{"formula": "WCo7", "sg": "P-6m2", "xc": "ML-r²SCAN", "remark": "without LO-TO splitting", "highest Γ-point phonon frequency [cm-1]": 286}
{"formula": "Gd2W3O12 (gadolinium tungstate)", "sg": "P213, No. 198", "xc": "ML-r²SCAN", "remark": "without LO-TO splitting", "highest Γ-point phonon frequency [cm-1]": 1014}
{"formula": "FrLiCdSe2", "sg": "I-4m2, No. 119", "xc": "ML-r2SCAN+rVV10", "E_form [eV/atom]": -1.2}
{"formula": "Cu2Hg2SnSe5(01-1) surface", "sg": "P-1, No. 2", "xc": "ML-r2SCAN+rVV10", "work function [eV]": 5.3}